Estimates from a network trained on simulations for real and hypothetical materials:

Calculations on Gd2Mo4O15 (space group P-1) with ML-r2SCAN meta-GGA yield a density-of-states mass of conduction electrons of 8 m0. With ML-r²SCAN+rVV10, we obtain for C6H28As4N2O20Zn4 (space group #2) a density-of-states mass of conduction electrons of 0.7 m0. Calculations on LiSr2RuI6 (space group #164) with ML-r2SCAN meta-GGA yield a density-of-states mass of conduction electrons of 4 m0. Calculations on ordered Sr0.5Ca0.5AsF5 (space group #36) with ML-r2SCAN meta-GGA yield a density-of-states mass of conduction electrons of 3 m0.